These calculated values have been blurred a little, so none is exact

According to approximate HSE06, an O vacancy complexed with substitutional Zr on the La site in hexagonal lanthanum sesquioxide has a binding energy (positive if they attract) (Zr_La(-1) + v_O(-2) → Zr_La–v_O(-3)) of 0.58 eV.
According to approximate HSE06, a Si antisite on the Hf site complexed with substitutional Al on the Si site in HfSiO4 (hafnium(IV) silicate) in I4_1/amd (remark: Al_Si–Si_Hf(+1) can rearrange into a lower defect; Al_Si–Si_Hf can rearrange into a lower defect; the host may rearrange around Al_Si–Si_Hf(+1); the host may rearrange around Al_Si–Si_Hf(+2)) has a transition level below conduction band (+2/+1) of 7.51 eV.
According to approximate HSE06, a Ca vacancy complexed with a Ca vacancy in α-calcium difluoride (remark: v_Ca–v_Ca(-3) may not be converged) has a binding energy (positive if they attract) (v_Ca(-2) + v_Ca(-1) → v_Ca–v_Ca(-3)) of -0.74 eV.
According to approximate HSE06, In-vacancy-assisted migration of In-site Ga in In2O3 (diindium trioxide) in Ia-3 (bixbyite, q=-3) has a migration barrier (in all three dimensions) of 1.56 eV.
At the approximate HSE06 level, an O vacancy complexed with substitutional Y on the Zr site in m-zirconium(IV) oxide shows a binding energy (positive if they attract) (Y_Zr(-1) + v_O(0) → Y_Zr–v_O(-1)) of -0.14 eV.
According to approximate HSE06, substitutional Mg on the Al site complexed with substitutional Ge on the Al site in alpha-aluminum(III) oxide in R-3c has a binding energy (positive if they attract) (Fermi level at the valence band's top) of -0.26 eV.
At the approximate HSE06 level, a Mo vacancy complexed with substitutional Nb on the Mo site in 2H-moly disulfide in P6_3/mmc shows a binding energy (positive if they attract) (Nb_Mo(-1) + v_Mo(-1) → Nb_Mo–v_Mo(-2)) of -0.05 eV.
According to approximate HSE06, substitutional N on the O site complexed with substitutional Li on the Zn site in InGaZnO4 (indium gallium zinc oxide) in P2/m (an ordered alloy) (remark: the host may rearrange around Li_Zn–N_O(+6); Li_Zn–N_O(+6) may not be converged; Li_Zn–N_O(+4) has rearranged away from the named sites; Li_Zn–N_O(+4) may not be converged) has a transition level above valence band (+6/+4) of 0.04 eV.
At the approximate HSE06 level, B_i diffusion in SiO2 (silicon(IV) oxide) in P3_221 (α-quartz, q=-1) (remark: The r2SCAN search in the smaller supercell gave a path whose top lies 0.4 eV above this path's highest saddle in that same cell) shows a migration barrier (in all three dimensions) of 2.72 eV.
According to approximate r2SCAN, Au migration by the interstitial mechanism in Sc2O3 in Ia-3 (bixbyite, charge -1) (remark: In r2SCAN a form with the displaced host atom further from the guest, or the host further rearranged, lies up to 0.8 eV below the lowest compact form) has a migration barrier (in all three dimensions) of 1.88 eV.
At the approximate HSE06 level, Ge on C's site next to Si on C's site in C in Fd-3m shows a transition level above valence band (+1/0) of 0.36 eV.
At the approximate HSE06 level, As on N's site next to In on Ga's site in wurtzite GaN in P63mc shows a transition level above valence band (+1/0) of 0.43 eV.
At the approximate HSE06 level, N on O's site next to Ta on Hf's site in monoclinic HfO2 in P21/c shows a binding energy (positive if they attract) (N_O(-1) + Ta_Hf(+1) → N_O–Ta_Hf(0)) of 0.58 eV.
According to approximate HSE06, Cl_i diffusion in AlN (aluminium nitride) in P6_3mc (wurtzite, q=+1) has a migration barrier (in all three dimensions) of 1.88 eV.
According to approximate HSE06, substitutional F on the O site complexed with substitutional Ca on the La site in rhombohedral lanthanum aluminium oxide in R-3c has a binding energy (positive if they attract) (between neutral defects) of 4.82 eV.
According to approximate HSE06, substitutional Mg on the Ga site complexed with substitutional In on the Ga site in zinc-blende gallium monoarsenide has a binding energy (positive if they attract) (between neutral defects) of -0.59 eV.